Predictions of a model fitted to DFT for possibly hypothetical materials (not first-principles results):

We ran ML-hybrid DFT (HSE06) on Pm on the Ag site in Ag2ZnSiTeS3 [Cm] (remark: further charges may be stable; 4f levels left out) and found that its (0/1+) donor level above the valence band is 1.36 eV.
We ran ML-r²SCAN with HSE06 band edges on Si on the Ga site in Cu2InGaS4 [I-4] (remark: further charges may be stable) and found that its (0/1+) donor level above the valence band is 1.65 eV.